Learned estimates of DFT results for possibly hypothetical materials (not calculations).

Compound & Symmetry & Case & Functional & Result \\
\hline
Cu6Au3Al & C2/m & - & ML-r2SCAN meta-GGA & cohesive energy 3.83 eV/atom \\
BaThF6 & R-3m & - & ML-r2SCAN meta-GGA & r2SCAN gap without the coupling 7.53 eV \\
Rb$_3$SnPt$_6$CS$_{11}$ & P1, No. 1 & - & ML-r2SCAN+rVV10 & mean sound speed 1.63 km/s \\
Y$_2$W$_3$O$_{12}$ & P2$_1$3, No. 198 & - & ML-r2SCAN meta-GGA & strongest infrared line's intensity 5263 km/mol \\
IrCu$_4$Ga & Cmmm, No. 65 & - & ML-r2SCAN meta-GGA & sunlight absorbed by an opaque piece 36.3 % \\
GeClF & P1, No. 1 & - & ML-r2SCAN+rVV10 & vibrational free energy (600 K) -168 meV/atom \\
CaCrO3 & P-1 & (010) surface & ML-r2SCAN+U & predicted gap at face 0.62 eV \\
SrZnS$_2$ & P-1, No. 2 & - & ML-r2SCAN meta-GGA & electron polaron binding 51 meV \\